{"formula": "La3Te2S2", "sg": "C2/m", "xc": "ML-r2SCAN+rVV10", "bulk modulus K [GPa]": 49}
{"formula": "K3SbSeTe3(0 0 1) surface", "sg": "Cmc21", "xc": "ML-r2SCAN", "surface energy [J/m2]": 0.2}
{"formula": "glassy Te0.88Ti0.12O2", "xc": "ML-r2SCAN+rVV10", "remark": "a learned potential made the glass", "density [g/cm3]": 5.4}
{"formula": "Hf2Zr3Si3", "sg": "R3m", "xc": "ML-r2SCAN", "bulk modulus K [GPa]": 134}
{"formula": "ZrMgP2(0001) surface", "sg": "R-3m", "xc": "ML-r2SCAN", "vacuum work function [eV]": 3.4}
{"formula": "P212121 GeF2(101) on F-43m AlAs(110), fit 3", "xc": "ML-r2SCAN+rVV10 with HSE06 band edges", "valence band discontinuity ΔE_v (positive if higher in GeF2) [eV]": -2.2}
{"formula": "Mn2SrSb2", "sg": "P-3m1", "case": "neutral missing manganese atom, Mn-rich growth conditions", "xc": "ML-r2SCAN+rVV10", "defect formation enthalpy ΔH_f [eV]": 1.2}
{"formula": "Ga2CdMgGeP6", "sg": "P21", "case": "sulfur incorporated on the phosphorus sublattice", "xc": "ML-r2SCAN with HSE06 band edges", "remark": "further charges may be stable", "(+1/0) thermodynamic transition level above the valence band edge [eV]": 1.5}
{"formula": "ScKTe2(10-14) surface", "sg": "R-3m", "xc": "ML-r2SCAN", "ionization potential [eV]": 4.6}
{"formula": "LaOs2 deposited on c-BN (001)", "xc": "ML-r2SCAN with HSE06 band edges", "remark": "this method failed a lab check", "n-type Schottky barrier height [eV]": 3.8}
{"formula": "ZrPd", "sg": "P4/mmm", "case": "(101) surface", "xc": "ML-r2SCAN", "vacuum work function [eV]": 3.9}
{"formula": "V", "sg": "P4132", "case": "dilute S impurity", "xc": "ML-r2SCAN", "solution energy E_sol (elemental solute reference) [eV]": -1.9}
{"formula": "Al3AsSe2S", "sg": "Cm", "xc": "ML-r2SCAN+rVV10", "mean κ_lat at 300 K with no phonon–isotope scattering (r2SCAN phonon BTE) [W/(m·K)]": 15}
{"formula": "RuSc on amorphous Al2O3", "xc": "ML-r2SCAN", "remark": "a learned potential made the glass; this method failed a lab check", "effective work function [eV]": 3.6}
{"formula": "glassy La0.54Si0.37Sc0.09O1.685", "xc": "ML-r2SCAN", "remark": "a learned potential made the glass", "formation energy per atom (ΔE_f) [eV per atom]": -3.5}
{"formula": "TiTaPdPt", "sg": "P21/m", "xc": "ML-r2SCAN", "G [GPa]": 84}
{"formula": "PtSn4 deposited on diamond (001)", "xc": "ML-r2SCAN", "interfacial energy γ [J/m2]": 4.3}
{"formula": "Sc3W18Sn19", "sg": "Cm", "case": "(001) surface", "xc": "an ML model of the study of adsorption in HSE06+D4 (starting from r2SCAN's structures)", "energy change on fluorine adsorption using the HSE06 hybrid functional with Grimme's D4 dispersion [eV]": -0.7}
{"formula": "AlTh2B10", "sg": "Pbam", "xc": "ML-r2SCAN", "predicted VBM–CBM gap [eV]": 0.0}
{"formula": "YTaO4 (001) with a Hf3AlN (021) overlayer", "xc": "ML-r2SCAN+rVV10 with HSE06 band edges", "remark": "this method failed a lab check", "n-type Schottky barrier height [eV]": 1.0}
{"formula": "GaPd9Ca2(0 0 1) surface", "sg": "P4/mmm", "xc": "ML-r2SCAN", "surface energy [J/m2]": 1.3}
{"formula": "TaCuRb2Se4", "sg": "Fddd", "xc": "ML-r2SCAN", "ion-clamped dielectric constant (r²SCAN)": 4.4}
{"formula": "Li5RhFe4In6", "sg": "Cm", "case": "(010) surface", "xc": "ML-r2SCAN+rVV10", "surface energy [J/m2]": 1.1}
{"formula": "K3V3O8", "sg": "P-3m1", "case": "(0001) surface", "xc": "an ML model of the study of adsorption in HSE06+D4 (starting from r2SCAN's structures)", "energy change on oxygen adsorption using the HSE06 hybrid functional with Grimme's D4 dispersion [eV]": 2.7}
{"formula": "Nb3AsV6O24", "sg": "R3", "xc": "ML-r2SCAN", "effective hole mass [mₑ]": 6}
{"formula": "Ti3Si7(0 0 1) surface", "sg": "Cmcm", "xc": "ML-r2SCAN+D4", "vacuum work function [eV]": 4.5}
{"formula": "Sb2Te3 (0001) with an YP (100) overlayer", "xc": "ML-r2SCAN+rVV10 with HSE06 band edges", "remark": "this method failed a lab check", "n-type Schottky barrier height [eV]": -0.2}
{"formula": "amorphous As33Sb12Se25Te30", "xc": "ML-HSE06", "remark": "a learned potential made the glass", "predicted band gap excluding tail states [eV]": 1.6}
{"formula": "Tl4Ti3O12", "sg": "R-3", "case": "(0001) surface", "xc": "ML-r2SCAN+rVV10", "surface energy [J/m2]": 0.9}
{"formula": "Au2Cs4IBr5", "sg": "Pmn21", "xc": "ML-r2SCAN+rVV10", "effective hole mass [mₑ]": 4}
{"formula": "Zr2TiC3", "sg": "C2/m", "xc": "ML-r2SCAN", "G [GPa]": 177}
{"formula": "KAg3Zn2", "sg": "P6/mmm", "case": "(21-32) surface", "xc": "ML-r2SCAN", "surface energy [J/m2]": 0.7}